Machine-learning estimates, not calculations

According to estimated r2SCAN+rVV10, P42/mnm TaO2(110) on I4/mmm Gd2BiO2(101) has an interfacial work of separation of 2.26 J m⁻². According to estimated r2SCAN+rVV10, the BaHI(001)/BaMg₂Bi₂(10-11) interface has an interfacial work of separation of 0.26 J m⁻². At the estimated r2SCAN+rVV10 level, the ZrH₂(112)/SrCaSn(100) interface (remark: this method failed a lab check: work of separation) shows an interfacial work of separation of 1.55 J m⁻². At the estimated r2SCAN+rVV10 level, the Ni₂In₃(01-11)/Th(110) interface shows an interfacial work of separation of 2.49 J m⁻². At the estimated r2SCAN+rVV10 level, the Ti₂N(111)/Ca(110) interface shows an interfacial work of separation of 1.71 J m⁻². According to estimated r2SCAN+rVV10, the Mo₃Ga(110)/AgGaTe₂(110) interface (remark: this method failed a lab check: work of separation) has an interfacial work of separation of 2.79 J m⁻². At the estimated r2SCAN+rVV10 level, Fm-3m Ac(100) on I-43d Y2C3(100) shows an interfacial work of separation of 1.75 J m⁻². According to estimated r2SCAN+rVV10, the NbB₂(0001)/ThN(100) interface has an interfacial work of separation of 3.43 J m⁻². According to estimated r2SCAN+rVV10, the Pd₃S(001)/FePd(101) interface has an interfacial work of separation of 2.66 J m⁻². According to estimated r2SCAN+rVV10, the YB₂(10-11)/RbTbSe₂(10-14) interface (remark: this method failed a lab check: work of separation) has an interfacial work of separation of 1.08 J m⁻². According to estimated r2SCAN+rVV10, Fm-3m CdF2(110) on P21/c Sr2B2O5(101) has an interfacial work of separation of 1.08 J m⁻². At the estimated r2SCAN+rVV10 level, the MgPd(110)/Ir₂P(110) interface shows an interfacial work of separation of 3.08 J m⁻². According to estimated r2SCAN+rVV10, Fm-3m Pt(100) on Fm-3m Ca(111) has an interfacial work of separation of 4 J m⁻². At the estimated r2SCAN+rVV10 level, the ZrGe₂(010)/Cu(110) interface shows an interfacial work of separation of 2.79 J m⁻². According to estimated r2SCAN+rVV10, the Ni(100)/AlNbO₄(001) interface (remark: this method failed a lab check: work of separation) has an interfacial work of separation of 1.05 J m⁻². According to estimated r2SCAN+rVV10, the CuAu(110)/ZrAl₃(101) interface has an interfacial work of separation of 3.3 J m⁻². At the estimated r2SCAN+rVV10 level, I4/mcm TiSb2(112) on Fm-3m Rh2P(110) shows an interfacial work of separation of 2.57 J m⁻². According to estimated r2SCAN+rVV10, the BaSnO₃(110)/NaInSe₂(11-20) interface has an interfacial work of separation of 1.38 J m⁻². At the estimated r2SCAN+rVV10 level, the RhTe(10-10)/TlAsS₂(001) interface (remark: this method failed a lab check: work of separation) shows an interfacial work of separation of 0.34 J m⁻². According to estimated r2SCAN+rVV10, the Hf(0001)/Zn(0001) interface has an interfacial work of separation of 2.92 J m⁻². At the estimated r2SCAN+rVV10 level, the TlBr(100)/SrHfO₃(010) interface shows an interfacial work of separation of 0.79 J m⁻². According to estimated r2SCAN+rVV10, Fm-3m Rb2SnCl6(111) on P42/nmc ZrO2(101) has an interfacial work of separation of 0.44 J m⁻². According to estimated r2SCAN+rVV10, Pm-3n V3Ge(100) on Pm-3m VRh3(100) has an interfacial work of separation of 4.73 J m⁻². At the estimated r2SCAN+rVV10 level, the ThOTe(001)/AgCuS(010) interface shows an interfacial work of separation of 0.47 J m⁻². At the estimated r2SCAN+rVV10 level, Pd(001) deposited on B-terminated NbB₂(0001) (remark: this method has passed no lab check, and failed one on pairs that react) shows an interfacial work of separation of 4.26 J m⁻². According to estimated r2SCAN+rVV10, the ZrC(100)/VIr₃(110) interface has an interfacial work of separation of 3.45 J m⁻². At the estimated r2SCAN+rVV10 level, the Ti(0001)/ZrGe₂(001) interface shows an interfacial work of separation of 3.68 J m⁻². At the estimated r2SCAN+rVV10 level, the NiAs(10-10)/LaYO₃(001) interface (remark: this method failed a lab check: work of separation) shows an interfacial work of separation of 1.06 J m⁻². According to estimated r2SCAN+rVV10, Fm-3m Rh(100) on R-3m RbLaS2(0001) (remark: this method failed a lab check: work of separation) has an interfacial work of separation of 0.38 J m⁻². According to estimated r2SCAN+rVV10, the Ca₂Ga₂O₅(010)/TeO₃(01-12) interface has an interfacial work of separation of 2.2 J m⁻². According to estimated r2SCAN+rVV10, the tetragonal YSi₂(103)/ZnAs₂(010) interface (remark: this method failed a lab check: work of separation) has an interfacial work of separation of 0.69 J m⁻². According to estimated r2SCAN+rVV10, Au(001) deposited on SnO(001) (remark: this method failed a lab check: a work of adhesion's change between two substrates) has an interfacial work of separation of 1.28 J m⁻².